Estimates, from a fitted model

For each compound: ML-estimated band gap [electron volts]; ML-estimated low-frequency dielectric constant; ML-estimated tensile modulus [GPa]; ML-estimated T_m [kelvins]; ML-estimated volume per atom [Å³]
Cs2In2S5 2.86 10.0 28 1047 30.8
GaHg2CuTe4 0.40 17.2 50 960 29.9
FeN5O14 3.04 5.2 27 439 13.01
NiTl2GeI4 1.51 19.6 22 658 33.1
K2GeCd0.1Hg0.9Se4 2.26 10.2 29 943 27.6
Ag3KSb8S14 1.65 41.1 30 777 24.5
NaInS1.57Se0.43 2.87 14.8 62 1189 21.9
MoZr3Ba4Br2N8 2.00 20.7 100 1710 19.31
V2Cl2I7F2 (space group Amm2) 1.14 7.6 17 456 31.8
Al0.94Sb1.06O0.06 1.04 13.8 66 1086 28.2
Bi0.04Te0.042Sc0.018Pb0.98S0.98 0.63 169 61 1203 26.5
Si3P4 1.33 13.4 110 1386 19.05
Tb4GaSbS8.91Se0.09 2.21 17.7 80 1481 22.0
La2Rb2S5 2.84 13.0 49 1417 30.0
K2CdSi3S8 3.66 8.0 33 999 24.5
BaFBiSe2 0.88 48.9 54 1208 27.0